## Rh3Al5 (C2/c)
ML-DFT (r2SCAN) results
intensity reflection coefficient at 633 nm: 48.4 %

## tetragonal ScRu2Al2B (P4/mmm)
ML-DFT (r2SCAN) results
B: 169 GPa

## LaInSb2O6 (C2/m)
ML-DFT (r2SCAN) results
predicted direct gap E_g^dir: 2.81 eV

## orthorhombic NaLiMgF4 (Imma)
ML-r2SCAN shifted to the HSE06 gap results
direct absorption onset at α = 10 μm⁻¹: 9.83 eV

## CaAlNi2SnF13 (P21)
ML-r2SCAN+rVV10 results
dE_g/dP: 16 meV/GPa

## orthorhombic FRhCu (Imma)
ML-DFT (r2SCAN) results
intensity reflection coefficient at 633 nm: 52.4 %

## monoclinic MnB6Zn2 (C2/m)
ML-DFT (r2SCAN) results
mass density: 5.12 g/cm^3

## amorphous B89Zn11 oxide
ML-r2SCAN+rVV10 results
remark: a learned potential made the glass
mean cation coordination number: 3.41

## cubic Li4Ca3(PO4)3Br (P-43n), temperature: 300 K
ML-DFT (r2SCAN) results
phonon thermal diffusivity D_ph: 1.03 mm²/s

## triclinic Pb12H13N5O2 (P-1)
ML-r2SCAN+rVV10 shifted to the HSE06 gap results
limiting efficiency of a 0.5-micrometre-thick solar cell based on the direct absorption spectrum: 16.2 %

## orthorhombic Y2AlSe (Cmcm)
ML-r2SCAN+rVV10 results
ε″(633 nm): 10.6

## tetragonal CsSrAs (P4/nmm)
ML-HSE06+D3 results
predicted direct gap E_g^dir: 2.05 eV